Surrogate-model predictions (not calculations):

[ML-r2SCAN+rVV10] Ir6Ba2Sr3B6 (I4/mmm): bulk modulus = 62 GPa
[ML-DFT-r2SCAN] Sr3Li4Sc4O12 (P63/m): bulk modulus = 112 GPa
[ML-r2SCAN+U] Co2ZnSiO5 (C2/m): bulk modulus = 144 GPa
[ML-DFT-r2SCAN] TmPt4 (I4/m): bulk modulus = 205 GPa